compound, space group, case, functional, remark, result
(100)-oriented Ba₃Nb₂Al₁₂Sb₄O₃₆ surface, "C2, monoclinic", from the bulk band edges, ML-HSE06 hybrid DFT, -, ionization potential (IP) 7.38 eV
Ho2Fe3Ni6HPt9, R-3m, -, ML-r2SCAN meta-GGA, -, bulk resistivity at room temperature 33.8 μΩ-cm
VO(RuO3), P212121, -, ML-r²SCAN+D4, without LO-TO splitting, highest Γ-point phonon frequency 784 cm⁻¹
Pnma Nb2C(011) on Pnma CaTiO3(010), -, -, ML-r²SCAN+rVV10 with HSE06 band edges, this method failed a lab check, n-type Schottky barrier 0.34 eV
(213̄0)-oriented Hg₃Ti₆N₅ surface, "P6₃/mmc, hexagonal", -, ML-RPBE, -, oxygen adsorption energy calculated with the RPBE functional -1.86 eV
CaAg–F-terminated diamond(001) interface, -, -, ML-r2SCAN meta-GGA, -, interfacial energy -3.55 J/m2
(103)-oriented ScMnFeSi₂ surface, "I4̄m2, tetragonal", -, ML-r2SCAN meta-GGA, -, E_ads(H) from r2SCAN -0.43 eV
NbSe₂ contact to monolayer PdS₂, -, -, ML-r²SCAN+rVV10, -, unrelaxed work of separation W_sep 0.30 J/m2
BaTe2S, P-421m, -, ML-r²SCANh, -, static dielectric constant 17.4
Y₆Cu₅Zn, "Cmmm, orthorhombic", -, ML-DFT (PBEsol), -, E_f -0.25 eV atom⁻¹
face-centered cubic platinum, -, dilute Cu solute, ML-r2SCAN meta-GGA, -, heat of solution with respect to the pure elemental solute -0.45 eV
HgZnGe₂P₄, "P1̄, triclinic", "neutral V_Hg center, Hg-rich", ML-r2SCAN meta-GGA, -, defect formation energy 1.77 eV
C₁₆H₈O₈Th, "C2/c, monoclinic", -, ML-r²SCAN+rVV10, -, hole effective mass 7.0 mₑ
MnZnMo₃O₈, "I4/mmm, tetragonal", at 300 K, ML-r²SCAN+U, -, phonon thermal conductivity of the isotopically pure crystal 11.1 W m⁻¹ K⁻¹
Sr2MgTi2O7, P21/c, -, ML-r2SCAN meta-GGA, without LO-TO splitting, highest Γ-point phonon frequency 833 cm⁻¹
Mg₃Cu₄Ni₃O₁₀, "Immm, orthorhombic", -, ML-r2SCAN meta-GGA, -, estimated bandgap 0.40 eV
trigonal MgCl₂(0001) grown on hexagonal ZnO(112̄0), -, -, ML-r²SCAN+rVV10 with HSE06 band edges, -, valence band offset Ev(MgCl₂) − Ev(ZnO) -2.20 eV
PdGa₅–GaP(001) interface, -, -, ML-r²SCAN with HSE06 band edges, this method failed a lab check, n-type Schottky barrier 1.31 eV
(110)-oriented MnFe₁₆Ni surface, "I4̄3d, cubic", -, ML-r2SCAN meta-GGA, -, vacuum work function 4.57 eV
amorphous Sb34S45Se21, -, -, ML-r²SCAN with HSE06's shift, a learned potential made the glass; this method failed a lab check, estimated Tauc band gap 1.52 eV
BaEuAsCl, P-3m1, -, ML-HSE06 hybrid DFT, -, estimated bandgap 0.95 eV
"a-SiO₂/(Ba,Ta)Ox/a-HfO₂ (Ba:Ta = 50:50 in the interlayer)", -, -, ML-r2SCAN meta-GGA, a learned potential made the glass; this method failed a lab check; the HfO2 is largely crystalline, Vth shift -0.784 V
a-Zr₀.₄₄Ti₀.₃₄W₀.₂₂O₂.₂₂, -, -, ML-r²SCAN+rVV10, a learned potential made the glass, modulus of elasticity in tension 98 GPa
SrO-terminated SrTiO₃(001) (cubic perovskite structure) with a CoAl(110) overlayer, -, -, ML-r²SCAN+rVV10, this method failed a lab check, work of interfacial separation per unit area 0.87 J/m2